compound	symmetry	case	theory	heat of solution from its element [eV]
Sn	Fd-3m	dilute Ga solute	ML-DFT-r2SCAN	0.20